Approximate values: calculated results with some random noise added.

For migration of the Cd_{Be}–V_{Be} pair in wurtzite BeO (P6_3mc, hexagonal, q = -2), the highest saddle-point energy for solute jumps expected from approximate r2SCAN meta-GGA is about 0.42 eV.
The approximate HSE06+SOC result for the bulk-to-site segregation energy of the B-for-Si substitution in layer 3 of a-Ti0.50(Si,Ge)0.50/Si0.5Ge0.5 interface sample 6 (site 1, NN: 2 Ge + 2 Si) is -0.41 eV.
For a vacancy of S next to a vacancy of W in 2H-WS2 (P63/mmc) (remark: a lower state of v_S–v_W(-1) may be missing), approximate HSE06 hybrid DFT gives the Ec − ε(−1/−2) as 0.4 eV.
Approximate HSE06 hybrid DFT predicts the metastable Ec − ε(−1/−2) for the O_{i} defect in InGaZnO4 (P2/m, monoclinic, compositionally ordered alloy) to be about 0.4 eV.
The entry for the C_{Ga}-F_{N} complex in wurtzite GaN (P6_3mc, hexagonal) records the approximate r2SCAN meta-GGA lowest obtained energy ΔE_min at 3.23 Å defect spacing and charge +3, measured from the closest-pair configuration as about 1.9 eV.
